Values estimated by a neural network for materials that may not exist:

Calculations on Li15Au9Ti8Ge4O36 (space group P-1) with ML-r2SCAN+U yield a static dielectric constant κ of 19.

Calculations on CeSeS3 (space group Immm) with ML-r2SCAN meta-GGA yield a static dielectric constant κ of 17.

Calculations on K2BiInS4 (space group R-3m) with ML-r2SCAN meta-GGA yield a static dielectric constant κ of 26.

Calculations on Ti2V3O10 (space group Pmn21) with ML-r2SCAN+U, with HSE06's ε∞ yield a static dielectric constant κ of 105.